A fitted model's guesses for possibly hypothetical materials (not simulated directly).

Q: What does ML-r2SCAN+rVV10 give for glassy P-Ge-Ag (33 at.% Ge and 16 at.% Ag, balance P) (remark: a learned potential made the glass)?
A: The gravimetric density is 4.87 g/cm3.

Task: estimate the ML-r2SCAN+rVV10 result for glassy Se-In-Ge (28 at.% In and 21 at.% Ge, balance Se) (remark: a learned potential made the glass).
Answer: gravimetric density 5.36 g/cm3

Q: What does ML-r2SCAN meta-GGA give for melt-quenched amorphous Co-B-Sr-P (9 at.% B, 8 at.% Sr and 3 at.% P, balance Co) (remark: a learned potential made the glass)?
A: The gravimetric density is 7.41 g/cm3.

Q: What does ML-r2SCAN+rVV10 give for glassy niobium boron indium oxide (Nb₀.₅₆B₀.₂₅In₀.₁₉O₂.₀₆) (remark: a learned potential made the glass)?
A: The gravimetric density is 4.33 g/cm3.

Task: estimate the ML-r2SCAN meta-GGA result for amorphous Al81Hf19 (remark: a learned potential made the glass).
Answer: gravimetric density 5.82 g/cm3

Q: What does ML-r2SCAN meta-GGA give for amorphous Co64Ga21Zr15 (remark: a learned potential made the glass)?
A: The gravimetric density is 8.29 g/cm3.

Task: estimate the ML-r2SCAN+rVV10 result for amorphous Si80Mg13Al7 oxide (remark: a learned potential made the glass).
Answer: gravimetric density 2.36 g/cm3

Q: What does ML-r2SCAN+rVV10 give for glassy S-Mg-Ta (40 at.% Mg and 16 at.% Ta, balance S) (remark: a learned potential made the glass)?
A: The gravimetric density is 4.54 g/cm3.

Task: estimate the ML-r2SCAN meta-GGA result for melt-quenched amorphous Ni₄Ta (remark: a learned potential made the glass).
Answer: gravimetric density 11.58 g/cm3

Q: What does ML-r2SCAN+rVV10 give for amorphous Ta47Co41La12 oxide (remark: a learned potential made the glass)?
A: The gravimetric density is 7.05 g/cm3.

Task: estimate the ML-r2SCAN+rVV10 result for amorphous Ge41Te41Se18 (remark: a learned potential made the glass).
Answer: gravimetric density 5.16 g/cm3

Q: What does ML-r2SCAN meta-GGA give for melt-quenched amorphous Co-Fe-B (34 at.% Fe and 29 at.% B, balance Co) (remark: a learned potential made the glass)?
A: The gravimetric density is 7.66 g/cm3.